Formula, Symmetry, Case, Functional, Remark, Result
Co74Si18B8 metallic glass, -, -, ML-DFT-r2SCAN, a learned potential made the glass; the modulus is about 15% above a fully relaxed glass's, Young modulus 173 GPa
LaOBr, No. 61, (010) face, ML-DFT-r2SCAN, -, VBM depth below vacuum 7.23 eV
Ti4RuGe, P-3m1, -, ML-DFT-r2SCAN, -, incompressibility 151 GPa
ZnTe(110)/CaCrO4(100) interface, -, -, ML-r2SCAN+rVV10, this method failed a lab check, work of separation per unit area 0.38 J/m2
ScGe3N5, No. 156, C replacing N, "an ML model of the study of a defect (r2SCAN, against HSE06's band edges)", further charges may be stable, "defect formation energy (DFE) with EF at the center of the band gap, under defect-favoring growth conditions 1.83 eV"
Ca3MgAg8Sn4Se16, Pc, (10-1) surface, an ML model of the study of adsorption in HSE06 (starting from r2SCAN's structures), -, hybrid-DFT (HSE06) adsorption energy for *H 0.43 eV
Ca2Bi2S5, No. 164, "Ca-on-Bi antisite defect, under the most favorable growth conditions for the defect", ML-r2SCAN+rVV10 with HSE06 band edges, further charges may be stable, defect formation energy E^f for a mid-gap Fermi level 0.07 eV
PbSeO3, No. 9, -, ML-DFT-r2SCAN, -, static relative permittivity 22.6
LaAlxLu1−xO3 (x = 0.5)/SrZrO3 interface on KNbO3(001), -, -, an ML model of a dielectric-dependent hybrid + SOC, this method failed a lab check, ΔEv (LaAl0.5Lu0.5O3 relative to SrZrO3) 0.75 eV
Li2UW2O10, No. 2, -, ML-DFT-r2SCAN, -, static relative permittivity 12.5
Ga2Te5, No. 12, "(20-1) face, from the bulk band edges", ML-r2SCAN+rVV10, -, VBM depth below vacuum 4.95 eV
CdSe, F-43m, "In on Cd's site, in the growth that favours it most", ML-r2SCAN+rVV10 with HSE06 band edges, further charges may be stable, defect formation energy E^f for a mid-gap Fermi level -0.50 eV
ZnSe1−xTex (x = 0.3125)/GaP interface on GaAs(001), -, -, ML-HSE06 + SOC, this method failed a lab check, ΔEc (GaP relative to ZnSe0.6875Te0.3125) -0.16 eV
Mg3BaSe4, No. 215, -, ML-r2SCAN+rVV10, -, incompressibility 42.7 GPa
Al(IO3)3, No. 173, -, ML-DFT-r2SCAN, -, mh* 8.8 m0
Zn0.1875Cd0.8125Se/GaAs0.5Sb0.5 on InAs0.8125P0.1875(001), -, -, ML-HSE06 + SOC, this method failed a lab check, ΔEc (GaAs0.5Sb0.5 relative to Zn0.1875Cd0.8125Se) 0.22 eV